crystal, symmetry, system, functional, remark, result
YIn3 on InAlAs2(110), -, -, ML-DFT (r2SCAN), -, interfacial energy γ 0.30 J/m2
Gd1 Mo1 Te4, "Pbam, #55", (211)-oriented surface, ML-RPBE, -, Ead of H using RPBE 0.10 eV
Al3 Ca1 Ga4 Ti1, "R3, #146", -, ML-DFT (r2SCAN), -, estimated electronic band gap 0.00 eV
B2 Co1 O6 Y1, "P212121, #19", -, ML-r²SCAN+U, -, estimated electronic band gap 2.28 eV
Cr3 Cu3 Te8, "R-3m, #166", -, ML-DFT (r2SCAN), -, formation energy from the elements -0.29 eV/atom
In in hcp Co at 600 K, -, -, ML-DFT (r2SCAN), -, segregation free energy at grain boundaries (ΔF_seg) -0.59 eV
Ba4 Ga3 Ge9, "P-3m1, #164", -, ML-r²SCAN+rVV10, -, formation energy from the elements -0.50 eV/atom
"Fe–Ni–P metallic glass (65 at.% Fe, 17 at.% Ni and 18 at.% P)", -, -, ML-DFT (r2SCAN), a learned potential made the glass, density ρ 7.38 g/cc
La1 S4 Sb1, "I41/acd, #142", temp. 300 K, ML-DFT (r2SCAN), -, lattice thermal conductivity without isotope scattering 1.37 W/(m·K)
Cs1 Lu1 O6 Se2, "P63mc, #186", -, ML-DFT (r2SCAN), -, effective mass of electrons 2.20 m_e
S4 Se1 Sn5, "Cmc21, #36", -, ML-r²SCANh, -, high-frequency dielectric constant 11.1
K2 Li4 O8 Pa1 Sb1, "P212121, #19", -, ML-DFT (r2SCAN), -, bulk modulus B0 72 GPa
Cu2ZnSnO4, C2/m, -, ML-r²SCANh, -, static dielectric constant ε0 9.4
molybdenum (110) deposited on lithium tantalate (11−20), -, -, ML-r²SCAN+rVV10 with HSE06 band edges, -, n-SBH 1.18 eV
H-terminated diamond (111) covered by MoNi4, -, -, ML-DFT (r2SCAN), -, interfacial energy γ 1.40 J/m2
amorphous Zn83Sn17 oxide, -, -, ML-r²SCAN+rVV10, a learned potential made the glass, density ρ 5.86 g/cc
magnesium germanium nitride (010) on top of copper gallium sulfide (110), -, -, ML-r²SCAN+rVV10, this method failed a lab check, ideal work of separation (W_sep) 1.25 J/m2
amorphous SiO2/HfO2 stack with an oxide layer whose cations are 75% niobium and 25% lithium, -, -, ML-DFT (r2SCAN), a learned potential made the glass; this method failed a lab check; the HfO2 is largely crystalline, Vth change -0.434 V
O-terminated diamond (100) covered by vanadium, -, -, ML-DFT (r2SCAN), -, interfacial energy γ -5.25 J/m2
Ge1 P1 W2, "R3m, #160", (11-20)-oriented surface, ML-DFT (r2SCAN), -, surface energy σ 1.97 J/m2
CuV4Se8, F-43m, -, ML-DFT (r2SCAN), -, estimated electronic band gap 0.00 eV
Br1 Cl1 Co2 Se2, "Pmm2, #25", (001)-oriented surface, ML-DFT (r2SCAN), -, r²SCAN adsorption energy of CH3 1.00 eV
GaAsSb (Sb content 68.75%)/gallium antimonide heterostructure on a (001) In0.9625Ga0.0375P substrate, -, -, ML-HSE06 + SOC, this method failed a lab check, VBM of GaAs0.3125Sb0.6875 relative to GaSb -0.26 eV
Bi2TeO5 (100)/gallium germanium telluride (0001) heterointerface, -, -, ML-r²SCAN+rVV10 with HSE06 band edges, -, VBM of Bi2TeO5 relative to GaGeTe -1.38 eV
Fm-3m Li2O(111) on Im-3m V(100), -, -, ML-r²SCAN+rVV10, this method failed a lab check, ideal work of separation (W_sep) 1.36 J/m2
gallium arsenide covered by Sn0.6Si0.4O1.4, -, -, ML-r²SCAN with hybrid band edges, a learned potential made the glass; this method failed a lab check, CBM of Sn0.6Si0.4O1.4 relative to GaAs 0.73 eV
GeS2, I-42d, Br on S's site, ML-DD-RSH-CAM, further charges may be stable, (1+/0) charge transition level above the VBM 2.64 eV
neodymium copper oxide, "C2, #5", "(201)-oriented surface, from the bulk band edges", ML-hybrid DFT (HSE06), 4f levels left out, E_vac − E_VBM 5.92 eV
Eu1 O10 P3 Ta1, "C2/c, #15", -, ML-r²SCAN+rVV10, -, effective mass of electrons 4.0 m_e
rhodium (111)/monolayer lead iodide junction, -, -, ML-r²SCAN+rVV10 with HSE06 band edges, this method failed a lab check, n-SBH 0.19 eV
a-SiMgAlTiOx (Si:Mg:Al:Ti = 46:25:25:4), -, -, ML-hybrid DFT (HSE06), a learned potential made the glass, estimated bandgap with tail states 4.83 eV
Ba1 In2 O8 Pb1 Y2, "P21, #4", -, ML-DFT (r2SCAN), -, bulk modulus B0 127 GPa